{"formula": "cubic ScZrIrPd", "sg": "F4̄3m", "xc": "ML-DFT-r2SCAN", "heat of formation [eV per atom]": -0.90}
{"formula": "tetragonal ScVO₄(110)/cubic CaO(100) stack", "xc": "ML-r2SCAN+rVV10 with HSE06 band edges", "VBO (ScVO₄ relative to CaO) [eV]": -2.59}
{"formula": "A15 Nb₃Au(111) on cubic Lu₂O₃(100)", "xc": "ML-r2SCAN+rVV10", "remark": "this method failed a lab check", "work per unit area to separate the interface into two free surfaces [J/m2]": 2.55}
{"formula": "orthorhombic Y₁₁Pd₄Al₉", "sg": "Cmmm", "case": "single Pd ↔ Y site swap, charge: 0", "xc": "ML-DFT-r2SCAN", "formation energy of a close antisite pair [eV]": 1.97}
{"formula": "CdSe(0001̄)/VGe₂ interface", "xc": "ML-r2SCAN with HSE06 band edges", "remark": "this method failed a lab check", "E_c − E_F at the interface [eV]": 0.09}
{"formula": "orthorhombic CaMnGe", "sg": "Pbcn", "case": "temperature: 300 K", "xc": "ML-DFT-r2SCAN", "κ_L (isotopically pure) [W/m·K]": 4.9}
{"formula": "orthorhombic Ac₅Y₃O₁₂", "sg": "I2₁2₁2₁", "xc": "ML-DFT-r2SCAN", "remark": "without LO-TO splitting", "highest optical phonon frequency at Γ [cm⁻¹]": 547}
{"formula": "CrB-type NiB(010)/cubic NaF(100) Schottky contact", "xc": "ML-r2SCAN+rVV10 with HSE06 band edges", "remark": "this method failed a lab check", "E_c − E_F at the interface [eV]": 4.20}
{"formula": "interface of Al₀.₃₁₂₅Ga₀.₆₈₇₅Sb with AlAs₀.₆₈₇₅P₀.₃₁₂₅, strained to InP (110)", "xc": "ML-HSE06 with spin–orbit coupling", "remark": "this method failed a lab check", "VBO (Al₀.₃₁₂₅Ga₀.₆₈₇₅Sb relative to AlAs₀.₆₈₇₅P₀.₃₁₂₅) [eV]": 1.28}
{"formula": "rhombohedral Rh₆LaGe₁₇", "sg": "R3m", "xc": "ML-DFT-r2SCAN", "heat of formation [eV per atom]": -0.33}
{"formula": "a-SiO₂/(V,B)O_x/a-HfO₂ (V:B = 75:25 in the interlayer)", "xc": "ML-DFT-r2SCAN", "remark": "a learned potential made the glass; this method failed a lab check; the HfO2 is largely crystalline", "gate threshold voltage shift [V]": -0.206}
{"formula": "ZrRuSi on AlN(0001)", "xc": "ML-r2SCAN with HSE06 band edges", "remark": "this method failed a lab check", "E_c − E_F at the interface [eV]": 2.68}
{"formula": "monoclinic Ca₉FeMo₂N₁₁", "sg": "C2/m", "xc": "ML-DFT-r2SCAN", "heat of formation [eV per atom]": -1.08}
{"formula": "BaAgP3O9", "sg": "P212121", "xc": "ML-r2SCAN0", "remark": "without LO-TO splitting", "highest optical phonon frequency at Γ [cm⁻¹]": 1327}
{"formula": "Al0.125Ga0.875As/GaAs on AlP(001)", "xc": "ML-HSE06 with spin–orbit coupling", "remark": "this method failed a lab check", "VBO (Al₀.₁₂₅Ga₀.₈₇₅As relative to GaAs) [eV]": -0.08}
{"formula": "orthorhombic CaPbMgSnSi₄", "sg": "Pmmm", "xc": "ML-r2SCAN+rVV10", "modulus of rigidity [GPa]": 31.5}
{"formula": "rhombohedral AgYS₂", "sg": "R3̄", "xc": "ML-DFT-r2SCAN", "static dielectric constant κ": 16.9}
{"formula": "interface between Ir(001) and zircon-type YVO₄(110)", "xc": "ML-r2SCAN+rVV10 with HSE06 band edges", "E_c − E_F at the interface [eV]": 0.75}
{"formula": "tetragonal BaMg₂WN₄ (001)", "sg": "I4̄2m", "xc": "ML-r2SCAN+rVV10", "surface energy σ [J/m2]": 1.41}
{"formula": "tetragonal Os₄CoGe₃ (111)", "sg": "P4/mmm", "xc": "ML-DFT-r2SCAN", "surface energy σ [J/m2]": 1.61}
{"formula": "rhombohedral Pd₃GeO₈", "sg": "R3̄m", "xc": "ML-DFT-HSE06", "estimated energy band gap [eV]": 2.97}
{"formula": "hexagonal In₂BAs₃O₁₂", "sg": "P6₃/m", "xc": "ML-r2SCANh", "electronic part of the relative permittivity (ε_el)": 2.86}
{"formula": "tetragonal Gd₂Lu₂Ti₃O₁₂", "sg": "I4/mmm", "xc": "ML-DFT-r2SCAN", "hole effective mass m_h* [m0]": 2.22}
{"formula": "monolayer WSSe (Se side down) on CoSi2(111)", "xc": "ML-r2SCAN+rVV10", "energy per unit area to separate the interface into unrelaxed slabs [J/m2]": 0.37}